# ML estimates for known or invented materials

ML-r2SCAN meta-GGA run on non-crystalline (SiO2)0.556(Al2O3)0.235(ZnO)0.21 (remark: a learned potential made the glass) finished: εs = 6.50
ML-r2SCAN meta-GGA run on non-crystalline Pb26Te64S10 (at.%) (remark: a learned potential made the glass) finished: εs = 37.1
ML-r2SCAN meta-GGA run on non-crystalline (HfO2)0.59(ZnO)0.22(GeO2)0.19 (remark: a learned potential made the glass) finished: εs = 15.9
ML-r2SCAN meta-GGA run on non-crystalline (MgO)0.699(B2O3)0.227(TiO2)0.074 (remark: a learned potential made the glass) finished: εs = 8.3
ML-r2SCAN meta-GGA run on non-crystalline (Lu2O3)0.55(MgO)0.45 (remark: a learned potential made the glass) finished: εs = 14.3
ML-r2SCAN meta-GGA run on non-crystalline Si10Sb25Se61S4 (at.%) (remark: a learned potential made the glass) finished: εs = 16.5
ML-r2SCAN meta-GGA run on non-crystalline (In2O3)0.626(Ga2O3)0.243(GeO2)0.131 (remark: a learned potential made the glass) finished: εs = 14.6
ML-r2SCAN meta-GGA run on amorphous Al84Sr9Sc7 oxide (remark: a learned potential made the glass) finished: εs = 9.4
ML-r2SCAN meta-GGA run on non-crystalline Si26Sb29Se45 (at.%) (remark: a learned potential made the glass) finished: εs = 12.8
ML-r2SCAN meta-GGA run on amorphous Al93Y7 oxide (remark: a learned potential made the glass) finished: εs = 9.2
ML-r2SCAN meta-GGA run on non-crystalline Ge31As5Te18S46 (at.%) (remark: a learned potential made the glass) finished: εs = 10.4
ML-r2SCAN meta-GGA run on amorphous Si39Ti29Se23Ta9 oxide (remark: a learned potential made the glass) finished: εs = 9.2